Calculated results with some random noise added

## beta-Ga2O3, Zn occupying one Ga site and a vacant Ga site side by side
approximate HSE06 results
remark: Zn_Ga–v_Ga can rearrange into a lower defect; v_Ga can rearrange into a lower defect
binding energy (positive if they attract) (between neutral defects): 0.97 eV

## monoclinic HfO2, N substituting for O next to a Li_i interstitial
approximate HSE06 results
remark: some electrons of N_O–Li_i(-2) may be the host's own; some electrons of Li_i(-1) may be the host's own
binding energy (positive if they attract) (N_O(-1) + Li_i(-1) → N_O–Li_i(-2)): -0.53 eV

## GaN [P63mc], interstitial Zn [+2], wurtzite
approximate r2SCAN results
activation energy for migration (within the (0 0 1) plane): 1.43 eV

## GeO2, S_i carrying total charge +2, α-quartz
approximate r2SCAN results
hopping barrier for long-range diffusion (in all three dimensions): 0.97 eV

## alpha-Al2O3 [R-3c], nearest-neighbour configuration of the Zr-on-Al substitution and N at a site normally held by O
approximate HSE06 results
E_C − ε(-1/-2): -0.26 eV

## α-quartz SiO2, first-neighbour pair formed by a single N atom replacing O and a single Al atom replacing Si
approximate HSE06 results
remark: the host may rearrange around Al_Si–N_O(+2)
binding energy for Al_Si(+1) + N_O(+1) → Al_Si–N_O(+2): 2.21 eV

## SnO [P4/nmm], interstitial Sb diffusion, tetragonal, charge +1
approximate r2SCAN results
migration energy (within the (0 0 1) plane): 0.1 eV

## hexagonal La2O3 [P-3m1], Hf on La's site next to a vacancy of O
approximate HSE06 results
stabilization energy of the pair in Hf_La(+1) + v_O(+2) → Hf_La–v_O(+3): 0.39 eV